Estimated by a model fitted to DFT

| Formula | Functional | Remark | W_sep [J m⁻²] |
|---|---|---|---|
| Pm-3m CsBr(110) on I-42d CdSiAs2(101) | ML-estimated r2SCAN+rVV10 | - | 0.4 |
| cubic Li (110)/cubic LiBr (100) | ML-estimated r2SCAN+rVV10 | this method failed a lab check: work of separation | 0.3 |
| rhombohedral Ba₂NF (011̄2)/trigonal Nd₂O₃ (0001) | ML-estimated r2SCAN+rVV10 | - | 0.4 |
| orthorhombic NiB (010)/hexagonal Zn (0001) | ML-estimated r2SCAN+rVV10 | - | 2.1 |
| rhombohedral CsICl₂ (011̄2)/trigonal HfS₂ (0001) | ML-estimated r2SCAN+rVV10 | - | 0.2 |
| cubic Y₂C₃ (100)/orthorhombic CdP₂ (100) | ML-estimated r2SCAN+rVV10 | this method failed a lab check: work of separation | 1.3 |
| P4/mbm Ta3B2(110) on P4/nmm TaMoN(001) | ML-estimated r2SCAN+rVV10 | - | 3.3 |
| rhombohedral GaF₃ (101̄4)/tetragonal Sr₄As₂O (001) | ML-estimated r2SCAN+rVV10 | - | 1.3 |
| hexagonal Sm (0001)/tetragonal Zr₂Ni (101) | ML-estimated r2SCAN+rVV10 | - | 2.8 |
| I41md NbAs(001) on I4/mmm La2BiO2(103) | ML-estimated r2SCAN+rVV10 | - | 2.5 |
| YTaO₄ (1̄11)/Cu (111) interface | ML-estimated r2SCAN+rVV10 | this method failed a lab check: a work of adhesion's change between two substrates | 0.7 |
| P63/mmc Ti2AlC(0001) on C2/c LiTa3O8(110) | ML-estimated r2SCAN+rVV10 | this method failed a lab check: work of separation | 2.5 |